Properties predicted by machine learning for possibly hypothetical materials

- Fm-3m HfO2(110) on P-3m1 MgCl2(0001): ML-r2SCAN+rVV10 with HSE06 band edges ΔEv (HfO₂ relative to MgCl₂) 2.83 eV
- NaY₁₄Ca (P4/mmm, no. 123): ML-r²SCAN incompressibility 33.5 GPa
- (110) PdInTaO₆ surface (P4₂nm, no. 102), from the bulk band edges: ML-r²SCAN valence band maximum below the vacuum level 7.50 eV
- (010) RbCd₂InAu₃S₄ surface (Pc, no. 7): ML-r2SCAN+rVV10 specific surface energy 0.48 J/m^2
- KYZn4P4 (P-3m1): ML-r2SCAN+rVV10 incompressibility 66 GPa
- (103) LiYTiO₄ surface (P4/nmm, no. 129): ML-r²SCAN valence band maximum below the vacuum level 6.05 eV
- amorphous Mg47Sr29S24 oxynitride with 12% N: ML-r²SCAN (remark: a learned potential made the glass) estimated band gap Eg including band-tail states 3.14 eV
- In₀.₇₅Ga₀.₂₅As₀.₈₁₂₅Sb₀.₁₈₇₅–GaSb heterointerface grown on InAs(001): ML-HSE06 with spin–orbit coupling (remark: this method failed a lab check) ΔEv (In₀.₇₅Ga₀.₂₅As₀.₈₁₂₅Sb₀.₁₈₇₅ relative to GaSb) -0.39 eV